compound, theory, interface energy E_int [J/m²]
zinc selenide (001) with a hafnium carbide overlayer, ML-r²SCAN, 0.24
Ga2AsP(001) with a La5Si3 overlayer, ML-r²SCAN, -1.41
TaPt2 on Ga2AsSb(001), ML-r²SCAN, 0.87
RhSn2 on BP(001), ML-r²SCAN, 1.07
NbO on AlSb(001), ML-r²SCAN, -0.82
aluminum nitride (0001) with a NbZn3 overlayer, ML-r²SCAN, 1.97
silicon(111) with a NbRh overlayer, ML-r²SCAN, -0.69
InAlP2(001) with a VRh overlayer, ML-r²SCAN, -0.03
cadmium sulfide (000-1) with an iridium monosilicide overlayer, ML-r²SCAN, 1.51
N-terminated diamond(100) with a niobium diboride overlayer, ML-r²SCAN, 2.74
c-BN(110) with a titanium disilicide overlayer, ML-r²SCAN, 3.24
"Pd5B2 on Si(001), with segregated Ge", ML-r²SCAN, 0.21